| crystal | method | result |
|---|---|---|
| Cu2ZnSiS4(110) [Pmn2_1]/Sb2S3(100) [Pnma] | ML-r²SCAN+rVV10 with HSE06 band edges | barrier height for holes going from Cu2ZnSiS4 to Sb2S3 0.60 eV |
| Cu2ZnGeS4(110) [I-42m]/YPO4(110) [I4_1/amd], fit 2 | ML-r²SCAN+rVV10 with HSE06 band edges | barrier height for holes going from Cu2ZnGeS4 to YPO4 3.37 eV |
| WO3(001) [P4/nmm]/GaF3(0001) [R-3c] | ML-r²SCAN+rVV10 with HSE06 band edges | barrier height for holes going from WO3 to GaF3 2.76 eV |
| BaWO4(001) [I4_1/a]/InGaAs2(112) [P-4m2] [zincblende (110)] | ML-r²SCAN+rVV10 with HSE06 band edges | barrier height for holes going from BaWO4 to InGaAs2 -3.90 eV |